| Compound | Symmetry | Case | Method | Remark | Result |
|---|---|---|---|---|---|
| sodium lithium hafnium nitride NaLiHf₄N₆ | P1̄, triclinic | - | ML-r2SCAN + spin-orbit coupling | - | energy separation of the spin-split conduction bands 0.0 meV |
| LaPt2Al | Pnma | - | ML-r2SCAN | - | reflectance at 450 nm 50.8 % |
| Sn-Zr-Co-Ir compound SnZrCoIr | F4̄3m, cubic | - | ML-r2SCAN | - | single-crystal elastic constant C12 153 GPa |
| YMn2P2 | I4/mmm | - | ML-r2SCAN | - | d ln M/d ln V 1.37 |
| Gd₁₂Sb₂Te₅S₅ | R3̄, rhombohedral | - | ML-r2SCAN+rVV10 | - | luminous transmittance T_lum for a 10 nm thin film 57.6 % |
| lanthanum platinum gold silicide LaPt₂AuSi | P4/nmm, tetragonal | - | ML-r2SCAN | - | single-crystal elastic constant C12 101 GPa |
| YPd₃ (110) grown on Cu₃VSe₄ (110) | - | - | ML-r2SCAN+rVV10 | - | interfacial dipole -0.30 eV |
| OsPuWMoO₈ | I4̄, tetragonal | - | ML-r2SCAN | - | predicted E_g^SOC 0.02 eV |
| Pt₆Si₅ (001)/Sc₂S₃ (001) | - | - | ML-r2SCAN+rVV10 with HSE06 band edges | this method failed a lab check | p-type barrier height 1.59 eV |
| amorphous Co₀.₅₉Ti₀.₁₈Ta₀.₁₄Fe₀.₀₉ | - | - | ML-r2SCAN | a learned potential made the glass | ⟨CN⟩ 12.6 |
| Cr-Au-Zn compound CrAuZn₂ | P4mm, tetragonal | - | ML-r2SCAN | - | current spin polarisation P 12 % |
| Pr-Ru-Al compound PrRuAl₅ | P4/mmm, tetragonal | - | ML-r2SCAN | - | interband ε_2 at 0.5 eV 32.0 |
| magnesium vanadium molybdenum oxide Mg₂VMoO₆ | Fm3̄m, cubic | - | ML-r2SCAN+U | - | energy offset ΔE to the next same-spin valence band 0.089 eV |
| Ge₆H₄CdN₆O₈Pb₂ | C2/c, monoclinic | - | ML-r2SCAN + spin-orbit coupling | - | bandgap (r2SCAN, SOC included) 2.98 eV |
| Ca-Zn-Ga-Cu compound Ca₈ZnGa₄Cu₇ | I4/mmm, tetragonal | - | ML-r2SCAN | - | luminous transmittance T_lum for a 10 nm thin film 35.9 % |
| Sr2N5Zn4 | Fmmm | - | ML-r2SCAN | - | DOS at the Fermi level 0.359 per eV per atom |
| NiAl (110)/wurtzite-type ZnO (101̄0) interface | - | - | ML-r2SCAN+rVV10 | - | interfacial separation 2.01 angstrom |
| Ba7SrB4S16 | P21/m | - | ML-r2SCAN+rVV10 | - | B 39 GPa |
| tetragonal PrVO₄ | I4₁/amd, tetragonal | for T = 300 K | ML-r2SCAN | - | phonon thermal conductivity 9.2 W/mK |
| sodium thulium fluoride NaTmF₄ | P3, trigonal | - | ML-r2SCAN | - | first-moment Debye temperature 492 K |
| K₃NaHg₂C₄O₁₂ | Aea2, orthorhombic | - | ML-r2SCAN | - | cohesive energy (E_coh) 4.67 eV atom⁻¹ |
| Ag₂GeF₆ | P2₁/c, monoclinic | - | ML-r2SCAN | - | e⁻ polaron binding energy 140 meV |
| Gd-Cu-Fe compound GdCuFe | P6̄2m, hexagonal | - | ML-r2SCAN | - | interband ε_2 at 1.5 eV 24.7 |
| Pt₆Si₅ (001) grown on TaB₂ (101̄1) | - | - | ML-r2SCAN+rVV10 | - | contact potential V_c 0.64 eV |